Machine-learning estimates, not calculations

| Crystal | Functional | Remark | Work of separation [J/m²] |
|---|---|---|---|
| full-Heusler Co₂FeAl(110) deposited on ReO3-type ScF₃(110) | estimated r2SCAN+rVV10 | this method failed a lab check: work of separation | 0.66 |
| I-42d AgAlSe2(110) on F-43m YPtSb(110) | estimated r2SCAN+rVV10 | - | 1.13 |
| cubic Fe(110) deposited on tetragonal Ca₄As₂O(101) | estimated r2SCAN+rVV10 | this method failed a lab check: work of separation | 1.68 |
| cubic NiAl(110) deposited on monoclinic CaGa₄O₇(110) | estimated r2SCAN+rVV10 | this method failed a lab check: work of separation | 1.97 |